Rough figures, taken from calculations and perturbed at random

[approximate HSE06] cubic In2O3, interstitial H beside Ga in place of one In atom: binding energy (attraction positive) for Ga_In(0) + H_i(+1) → Ga_In–H_i(+1) = 0.49 eV
[approximate HSE06] α-Al2O3, C_Al-Si_Al complex: binding energy (attraction positive) for C_Al(0) + Si_Al(+1) → C_Al–Si_Al(+1) = 0.53 eV
[approximate HSE06] cubic Sc2O3 in Ia-3, vacancy on the Sc site next to a H atom at an interstitial site (remark: the host may rearrange around v_Sc–H_i(+1)): binding energy (positive if they attract) (v_Sc(0) + H_i(+1) → v_Sc–H_i(+1)) = 0.62 eV
[approximate HSE06] HfO2 in Pca21, nearest-neighbor pair of a H_i interstitial and a vacancy on the Hf site (remark: v_Hf(-4) may not be converged; v_Hf can rearrange into a lower defect): defect-pair binding energy for v_Hf(-4) + H_i(+1) → v_Hf–H_i(-3) = 2.68 eV
[approximate HSE06] 4H-SiC, N on C's site next to interstitial N (remark: N_i can rearrange into a lower defect): binding energy with the Fermi level at mid-gap = 1.2 eV
[approximate HSE06] hexagonal La2O3 in P-3m1, Al occupying one La site directly beside Zr substituting for La: association energy for Al_La(0) + Zr_La(+1) → Al_La–Zr_La(+1) = 0.23 eV
[approximate HSE06] diamond cubic Si in Fd-3m, Bi-on-Si substitution in the first coordination shell of Au on the Si sublattice: binding energy (attraction positive) for Au_Si(0) + Bi_Si(+1) → Au_Si–Bi_Si(+1) = 0.26 eV
[approximate HSE06] wurtzite BeO, O vacancy paired with the O vacancy: binding energy (positive if they attract) (v_O(+1) + v_O(+1) → v_O–v_O(+2)) = -0.3 eV
[approximate HSE06] wurtzite GaN, 1NN complex of the In_Ga substitutional defect with In at a site normally held by Ga: complex binding energy for total charge 0 = 0.27 eV
[approximate HSE06] zinc-blende GaAs in F-43m, Te on the As site beside an As atom occupying a Ga site: binding energy (positive if they attract) (As_Ga(0) + Te_As(+1) + e⁻ → As_Ga–Te_As(0)) = 0.66 eV
[approximate HSE06] cubic ZnTe, V_Zn vacancy beside the Zn vacancy (remark: v_Zn–v_Zn can rearrange into a lower defect): stabilization energy of the pair in v_Zn(-1) + v_Zn(-1) → v_Zn–v_Zn(-2) = -0.05 eV
[approximate HSE06] β-Si3N4, Mg_Si-Si_N pair: binding energy (positive if they attract) (Mg_Si(0) + Si_N(+2) + h⁺ → Mg_Si–Si_N(+3)) = 8.75 eV